## orthorhombic BaIrZn4 (Pmma, no. 51)
ML-r2SCAN meta-GGA results
bulk modulus B: 52 GPa

## Mg2FeH5 (P4/ncc)
ML-r2SCAN meta-GGA results
bulk modulus B: 75 GPa

## tetragonal AgCuHgSnSe4 (I-4, no. 82)
ML-r2SCAN meta-GGA results
bulk modulus B: 56 GPa

## rhombohedral MgCr2GeSe6 (R3, no. 146)
ML-r2SCAN meta-GGA results
bulk modulus B: 71 GPa

## tetragonal Pa3Nb4AlNi3Ge3 (P-4, no. 81)
ML-r2SCAN meta-GGA results
bulk modulus B: 151 GPa

## VFeB2 (Pmc21)
ML-r2SCAN meta-GGA results
bulk modulus B: 262 GPa

## monoclinic BaCa12Mg10Ir6 (P2/m, no. 10)
ML-r2SCAN meta-GGA results
bulk modulus B: 34 GPa

## SrZr2F11 (Ibam)
ML-r2SCAN meta-GGA results
bulk modulus B: 64 GPa

## orthorhombic VCrW3 (Cmcm, no. 63)
ML-r2SCAN meta-GGA results
bulk modulus B: 283 GPa

## monoclinic Pd4B (Pm, no. 6)
ML-r2SCAN meta-GGA results
bulk modulus B: 172 GPa

## rhombohedral Y4Ag2ZrAl (R-3m, no. 166)
ML-r2SCAN meta-GGA results
bulk modulus B: 66 GPa

## tetragonal YNi2ZrO (P4/mmm, no. 123)
ML-r2SCAN meta-GGA results
bulk modulus B: 143 GPa

## AuTlSe2 (R-3m)
ML-r2SCAN+rVV10 results
bulk modulus B: 33 GPa

## tetragonal BaCuRuGe2 (I-4m2, no. 119)
ML-r2SCAN meta-GGA results
bulk modulus B: 63 GPa

## SrPd4Ni4 (I4/m)
ML-r2SCAN meta-GGA results
bulk modulus B: 128 GPa

## SrCu2B2 (I4/mmm)
ML-r2SCAN meta-GGA results
bulk modulus B: 81 GPa

## monoclinic K5B19H10O36 (P21/c, no. 14)
ML-r2SCAN meta-GGA results
bulk modulus B: 28 GPa

## monoclinic Sr4Ca3Pd2 (C2/m, no. 12)
ML-r2SCAN meta-GGA results
bulk modulus B: 18 GPa

## MgIr4Au3 (I4/mmm)
ML-r2SCAN meta-GGA results
bulk modulus B: 219 GPa

## tetragonal Y2Te4CuGe3 (P-4m2, no. 115)
ML-r2SCAN meta-GGA results
bulk modulus B: 50 GPa

## orthorhombic Ba4Cu3Al (Pmm2, no. 25)
ML-r2SCAN+rVV10 results
bulk modulus B: 18 GPa

## orthorhombic BaSrLaGa8Co (Pmc21, no. 26)
ML-r2SCAN meta-GGA results
bulk modulus B: 55 GPa

## cubic Ni2Ir3Cl9 (Im-3, no. 204)
ML-r2SCAN meta-GGA results
bulk modulus B: 33 GPa

## cubic Sr2GaRuO6 (Fm-3m, no. 225)
ML-r2SCAN meta-GGA results
bulk modulus B: 180 GPa